About these data: all values are estimated by a machine-learned model of the named method and are neither calculated nor measured. Some random noise has been added.

Next is CuAu(101) on Zr-terminated zirconium diboride (0001) (aluminium diboride type) with an amount of fluorine equivalent to 1/4 ML where the two meet (remark: not checked against measurements), where ML-predicted r2SCAN meta-GGA puts the impurity-modified work of separation at 2.0 J/m^2.
Estimated vacancy-dopant cluster binding energy (amount by which the neutral cluster lies below all its isolated neutral parts) for a dopant-vacancy complex of composition C2As2V in diamond-cubic Ge (Fd-3m) (ML-predicted HSE06 hybrid DFT): 3.54 eV.
For a nearest-neighbor Ta_Ti–Br_O pair in anatase (titanium(IV) oxide), the complex binding energy (neutral pair from neutral constituents, positive if bound) expected from ML-predicted HSE06 hybrid DFT is 0.6 eV.
The ML-predicted HSE06 hybrid DFT prediction for the total vacancy-dopant binding energy of the dopant-decorated vacancy As2Ge2V in Si (remark: all defects neutral) is 4.2 eV.
The ML-predicted HSE06 hybrid DFT prediction for the pair binding energy for neutral pair from neutral constituents (positive = bound) of a nearest-neighbor Cu_Si–Cr_Si pair in zinc blende SiGe (ordered alloy phase) is about 0.3 eV.
Applied to a complex of substitutional Ca on the Si site and substitutional Mg on the Ge site in zincblende Si$_{0.5}$Ge$_{0.5}$ (alloy in an ordered configuration), ML-predicted HSE06 hybrid DFT gives the binding energy of the complex (energy released on pairing) for neutral defects as 2.7 eV.
For a system consisting of C on S's site next to Se on S's site in 2H-MoS2 (P63/mmc), the ML-predicted HSE06 hybrid DFT Eb (neutral pair from neutral constituents, positive means attraction) is 0.1 eV.
System: the defect in diamond cubic Si (Fd-3m) made by adding an extra boron atom between lattice sites to the N2V complex; functional: ML-predicted HSE06 hybrid DFT; incremental binding energy (separate cluster and interstitial minus the combined complex, all neutral): 3.3 eV.
Next is the ruthenium(0001)/hafnium oxide (1̄11) (baddeleyite structure) boundary decorated with 9.2 chlorine atoms per square nanometre (remark: not checked against measurements), where ML-predicted r2SCAN meta-GGA puts the work of separation (relaxed, with the impurity staying on whichever surface gives the lower energy) at 0.2 J/m^2.
Entry for interstitial B complexed with interstitial Mo (B_i–Mo_i) in Si-I: ML-predicted HSE06 hybrid DFT pair binding energy (energy released on pairing) for neutral defects = 1.66 eV.
In ML-predicted r2SCAN meta-GGA, the relaxed work of separation (cost per unit area of detaching the film, with the impurity on the more favourable face) associated with the silver(111)/zirconia(001) (tetragonal zirconia structure) junction incorporating a sheet density of 8.5e14 sulfur atoms per cm² (remark: not checked against measurements) is 0.1 J/m^2.
The short answer is that the ML-predicted HSE06 hybrid DFT binding energy Eb (energy released on pairing) for neutral defects for the Bi-vacancy pair (Bi_{O}–Vac_{O}) in ordered Hf0.5Zr0.5O2 (Pc, an ordered alloy) is 3.69 eV.
This section concerns antimony occupying one Si site at the boundary between silicon(100) and a film of Ti₂In₅ (remark: an idealized interface), whose interfacial segregation energy in ML-predicted r2SCAN meta-GGA is about -0.7 eV.
With exchange and correlation described by ML-predicted HSE06 hybrid DFT, the incremental binding energy (separate cluster and interstitial minus the combined complex, all neutral) for germanium containing the Ti_i defect attached to the vacancy-dopant cluster As2V is 2.8 eV.
With exchange and correlation described by ML-predicted HSE06 hybrid DFT, the association energy for neutral defects (positive = bound) for the boron interstitial paired with phosphorus at the hafnium position (B_i–P_Hf) in monoclinic HfZrO4 (Pc, No. 7, long-range-ordered alloy) is 3.1 eV.
We consider the interface between palladium(111) and beryllium aluminate (100) (olivine type) containing a sheet density of 5.5e14 chlorine atoms per cm² (remark: this method failed a lab check: a work of adhesion's change between two substrates), for which the ML-predicted r2SCAN+rVV10 interfacial work of separation is 0.90 J/m^2.
